Rough figures, taken from calculations and perturbed at random.

Going by approximate r²SCAN, the Gibbs free energy of grain boundary segregation for P in Ta at 450 K should be about -2.08 eV.
The hole barrier from Mo0.5W0.5Te2 into HfNCl for the 2D heterostructure HfNCl/W0.5Mo0.5Te2 (remark: this method failed a lab check: barrier for holes), according to approximate r2SCAN+rVV10 with HSE06 band edges, is 2.37 eV.
The table lists the approximate r2SCAN+rVV10 ideal work of separation (W_sep) for Fm-3m ErSb(100) on I-42m Zr3GeO8(001) (remark: this method failed a lab check: work of separation) as 1.57 J/m^2.
The approximate r²SCAN functional places the single-vacancy formation energy for Ti-vacancy-assisted migration of Ti-site Si in Ti (P6_3/mmc, hexagonal, hcp) at about 2.2 eV.
Entry for interstitial F at the In0.5Ga0.5As/InP(001) interface (0.72 x 10^14 cm^-2): approximate r²SCAN impurity segregation energy (interface minus bulk InP) = -0.16 eV.
In the case of the 2D heterostructure AlOCl/YOBr, the electron barrier from YOBr into AlOCl from approximate r2SCAN+rVV10 with HSE06 band edges is 0.89 eV.
For a defect pair of an As dopant on a Te site and a Cl dopant on a Te site in zincblende CdTe (remark: the host may rearrange around As_Te–Cl_Te(+2)), the (2+/0) CTL above the VBM expected from approximate HSE is about -0.03 eV.
The approximate HSE data give the migration barrier for 3D diffusion for interstitial Zn diffusion in AsGa (F-43m, cubic, zinc-blende, net charge 0) as 0.99 eV.
Next is a defect pair of a Ge dopant on a Si site and a P dopant on a Si site in β-N4Si3 (remark: Ge_Si–P_Si(-3) has rearranged away from the named sites; some electrons of Ge_Si–P_Si(-3) may be the host's own), where approximate HSE puts the metastable (2-/3-) CTL below the CBM at 1.42 eV.
Evaluating the partition energy ΔE_part (Si0.5Ge0.5 − Ge) for Al in place of Ge or Si at the interface of Si0.5Ge0.5 on Ge(001) (1.55×10¹⁴ per cm²) (remark: the alloy is an ordered stand-in) with approximate HSE gives 0.22 eV.
The approximate r2SCAN+rVV10 result for the rigid work of separation of monolayer MoSSe (S side down) on Tl(10-10) is about 0.27 J/m^2.
For Ta migration by the vacancy mechanism in Ru (P63/mmc, hcp, on Ru's site, paired with a vacancy of Ru), we find the approximate r²SCAN migration barrier for 3D diffusion to be about 2.79 eV.
